This document contains no calculations or measurements, only machine-learned estimates of what each named method would give. Some random noise has been added.

Density functional theory with ML-HSE06 puts the neutral-state binding energy for a pair of adjacent defects in hafnon, HfSiO4 comprising substitutional Se on the O site and an extra F atom between lattice sites at about 0.8 eV.
Here the defect-defect binding energy for F on the Se sublattice with the S adatom as its nearest neighbour in monolayer MoSe2 (remark: all defects neutral) is given by ML-HSE06 as 2.6 eV.
We consider interstitial Mn and Re on the Ti sublattice in adjacent positions in the TiO2 (I41/amd) lattice, for which the ML-HSE06 binding energy (drop in energy from two distant neutral defects to one neutral pair) is 2.3 eV.
In this work, the energy of segregation (dopant at the optimal interface site minus dopant in the semiconductor) for interstitial Co at the buried interface of Sn-covered Si(110) (remark: an idealized interface) at the ML-r2SCAN level is about -1.44 eV.
For a system consisting of the S interstitial placed at the amorphous Hf2La2O7-on-Si(001) interface (remark: an idealized interface; a learned potential made the glass), the ML-r2SCAN best-site segregation energy (interface minus semiconductor interior) is -2.7 eV.
For the interface segregation energy (referenced to the dopant inside the semiconductor, negative if the best interface site attracts it) of one vanadium atom in an interstitial position where amorphous Hf0.7Al0.3O1.59N0.18 meets SiGe(001) (remark: an idealized interface; a learned potential made the glass), ML-r2SCAN yields -0.41 eV.
We report the ML-r2SCAN interfacial segregation energy for an extra N atom between lattice sites at the Si(001) face beneath a layer of amorphous Ta0.7Ga0.3O2.2 (remark: an idealized interface; a learned potential made the glass) as about -0.7 eV.
Modelling an adsorbed Pt atom and a single Ni adatom in adjacent positions in the monolayer MoSe2 lattice with ML-HSE06, one finds that the binding energy (cost of moving the two defects far apart, all species neutral) is about 1.40 eV.
The attachment energy (one extra neutral interstitial joining a neutral cluster, positive if bound) for the defect in silicon made by adding Zr at an interstitial site to the Ga3V complex, according to ML-HSE06, is 1.97 eV.
Note on the nearest-neighbour pair of Ag at an interstitial site and Be at a site normally held by Si in zircon, ZrSiO4: pair stabilization energy (energy saved by combining two neutral defects into a neutral complex) with ML-HSE06 is 5.9 eV.
Q: What is the ML-HSE06 capture energy (drop in energy on adding one neutral interstitial to the neutral cluster) for the Fe_i defect bound to a dopant-vacancy complex of composition Ge2V in silicon? A: 4.0 eV.
Next is the TiN(001)/pseudobrookite-type Ta3N5(110) boundary decorated with 1.2e15 Cl atoms per square centimetre (remark: not checked against measurements), where ML-r2SCAN puts the separation energy per unit area (after relaxation, impurity kept on the side that minimizes the energy) at 0.2 J/m2.
Note that the ML-HSE06 binding energy (drop in energy from two distant neutral defects to one neutral pair) for the Sc-on-Si substitution immediately neighbouring Mn at an interstitial site in SiGe (F-43m) is about 1.94 eV.
ML-HSE06 predicts the neutral-pair binding energy (positive when the pair is more stable than its separate neutral parts) for SiGe, ordered as zinc blende (the real alloy is random) containing vanadium on the Si sublattice and the Zr-on-Ge substitution as nearest neighbours to be about 1.82 eV.
